ML-r2SCAN+rVV10 predicts that BaY2Se2O2 (#66) has a vibrational zero-point energy of 38.7 meV atom⁻¹.
ML-HSEsol gives Mg8HfSn7As16 (#82) a mass density of 4.63 g/cm³.